# Output of a DFT surrogate for materials that may not exist (not calculations)

- Cu4Ag2Sn2Au [Cmcm]: ML-r²SCAN compression modulus 111 GPa
- KNa2NiO2 [P2/c]: ML-r²SCAN compression modulus 40 GPa
- ZrTi7GaSb7 [P2/m]: ML-r2SCAN+rVV10 compression modulus 104 GPa
- La2NiRu2 [Cmce]: ML-r²SCAN compression modulus 99 GPa
- Al3PdB3 [Cmcm]: ML-r²SCAN compression modulus 160 GPa
- BaSr4Sc2Ag2AuO8 [C2/c]: ML-r²SCAN compression modulus 92 GPa
- Ti18Si3Ag6Ru2 [P-42m]: ML-r²SCAN compression modulus 136 GPa
- Hf2VInGeAu7 [Cm]: ML-r²SCAN compression modulus 132 GPa